Estimates, from a fitted model

For each compound: ML-estimated high-frequency relative permittivity; ML-estimated formation enthalpy [eV/atom]; ML-estimated bulk modulus K [gigapascals]; ML-estimated melting point [K]; ML-estimated relative permittivity
LiCaAs: 7.7, -1.16, 46.2, 1606, 16
HfAg3S3.51Se0.49: 6.6, -0.73, 52, 1168, 11
Lu2V2Fe2GeO12: 4.5, -2.60, 153, 1663, 17
Si3(YO3)4: 3.2, -3.67, 141, 2217, 9
GeZr0.5Ti0.5O3: 5.3, -2.57, 62, 1235, 46
Ag3Ge2Te6: 16, -0.11, 33.5, 776, 18
RbZnH3: 2.9, -0.24, 15.2, 559, 7.1
copper selenide CuSe3: 13, -0.08, 39.4, 660, 15
tin nickel niobium oxide Sn3NiNb2O9: 6.1, -2.08, 87, 1317, 45
Mg0.044Ti0.0018Hf0.0422Al0.912N: 4.3, -1.62, 194, 2406, 11
magnesium iron oxide Mg0.96Fe0.04O: 3.0, -3.04, 166, 2614, 11
cesium silver tin bromide Cs6AgSn3Br19: 3.5, -1.41, 13.0, 762, 7.5
Al3Zn2Ge2N7: 4.6, -0.95, 192, 1981, 9
lanthanum indium telluride LaInTe2: 17, -1.22, 40.4, 1349, 30
dysprosium scandium iron fluoride DySc2Fe2F15: 2.2, -3.56, 53, 1233, 7.5
PPtS: 12, -0.59, 127, 1334, 15